Output of a DFT surrogate (not simulated directly)

[an ML model of a dielectric-dependent hybrid with spin–orbit coupling] NaTaO3/KTaO3 on KSbO3(001) (remark: this method failed a lab check): CBM of KTaO3 relative to NaTaO3 = -0.37 eV
[ML-r2SCAN+rVV10] monolayer GaSe on NbSe2: ideal work of separation (unrelaxed) = 0.26 J m-2
[ML-r2SCAN+rVV10] BeCdO2 [Pmn2_1], temperature: 300 K: lattice thermal conductivity κ_pure of isotopically pure material = 8.1 W/(m K)
[ML-r2SCAN+rVV10] amorphous Si83K17 oxide (remark: a learned potential made the glass): per-atom formation energy = -2.92 eV/atom
[ML-r2SCAN+rVV10] CaGd2Po4 [P2/m]: predicted band-gap energy = 0.82 eV
[ML-r2SCAN] Y2Ni3CuGa4 [P-4m2]: ΔH_f = -0.56 eV/atom
[ML-r2SCAN] InAlTeS2 [Cc]: clamped-ion permittivity ε_∞ computed with the r2SCAN functional = 6.11
[ML-r2SCAN+U] Mg8Co3Mn2O13 [Cm]: modulus of elasticity in shear = 106 GPa
[an ML model of a learned potential] amorphous GaSbSe (atomic ratio Ga:Sb:Se = 11:11:78): mass density (ρ) = 4.62 g/cm^3
[ML-r2SCAN] SbPd2Te4 [Fd-3m]: bulk elastic modulus = 64 GPa
[ML-r2SCAN] Ca3ZrRh4 [P4/mmm]: ΔH_f = -0.52 eV/atom
[ML-r2SCAN] erbium tantalate [C2/c], temperature: 300 K: lattice thermal conductivity κ_pure of isotopically pure material = 5.9 W/(m K)
[ML-r2SCAN+rVV10] LiLa3I8 [R-3m]: ω_p = 1.68 eV
[ML-r2SCAN+rVV10 with HSE06 band edges] P-3c1 Mg4Ta2O9(0001) on P4/nmm CaHBr(001): VBM of Mg4Ta2O9 relative to CaHBr = 1.18 eV
[ML-r2SCAN with HSE06 band edges] HfSi on Cd2SeTe(110) (remark: this method failed a lab check): Schottky barrier height for electrons = -0.21 eV
[ML-HSE06] CsCuC2 [P42/mmc]: predicted band-gap energy = 3.01 eV
[ML-r2SCAN+rVV10] NaBi3 [P4/mmm]: modulus of elasticity in shear = 10.9 GPa
[ML-r2SCAN+rVV10] Na6LaCdHBr8Cl2 [Fm-3m]: conduction-band effective mass = 1.50 m_e
[ML-DD-RSH-CAM] Sr2Sn [Pnma], Ni dopant on a Sr site (Ni_Sr) (remark: further charges may be stable): E(-1/0) - E_VBM = 0.22 eV
[ML-r2SCAN] Ag2InAlTeS3 [P1]: predicted band-gap energy = 1.36 eV
[ML-HSE06 with spin–orbit coupling] In0.875Al0.125As0.4375Sb0.5625/InAs, pseudomorphic on InP(001) (remark: this method failed a lab check): VBM of In0.875Al0.125As0.4375Sb0.5625 relative to InAs = 0.57 eV
[ML-r2SCAN] CeY4N5 [I4/m]: ρ(300 K) = 32.7 uOhm cm
[ML-r2SCAN] Na2Ta2SeS3(11-20) surface [P3m1]: ionization potential = 3.67 eV
[ML-r2SCAN+rVV10 with HSE06 band edges] R-3m Sr3P2O8(01-12) on R-3m Sr3P2O8(0001): VBM of the film relative to the substrate = -0.21 eV
[ML-r2SCAN+rVV10] KRb3Ag8As4S16 [I-42m]: conduction-band effective mass = 0.35 m_e
[ML-r2SCAN] Zn2Ge3O8 [P4_332]: bulk elastic modulus = 161 GPa
[an ML model of the study of a defect (r2SCAN, against HSE06's band edges, with one trapped carrier's self-interaction removed)] Li3CoFeS4 [Cm], F on S's site (remark: further charges may be stable): energy of formation of the defect with the Fermi energy at the gap centre, in the growth limit that favours it = 1.46 eV
[ML-PBEsol] Al2ScO2 [Cmmm]: ΔH_f = -2.23 eV/atom
[ML-r2SCAN] a-SiO2/a-HfO2 interface with W–Li oxide interlayer (cation ratio 75:25) (remark: a learned potential made the glass; this method failed a lab check; the HfO2 is largely crystalline): ΔV_th = -0.494 V
[ML-r2SCAN] amorphous SiO2/HfO2 with an oxide layer of 75% Pr and 25% Zr (remark: a learned potential made the glass; this method failed a lab check; the HfO2 is largely crystalline): ΔV_th = -0.493 V
[ML-r2SCAN+rVV10] amorphous Hf35B3O36.5N25.4 (remark: a learned potential made the glass): Young's modulus = 160 GPa
[ML-r2SCAN+rVV10] Sb(0001) in contact with RuO2(101) (remark: this method failed a lab check): work of interfacial separation per unit area = 0.79 J m-2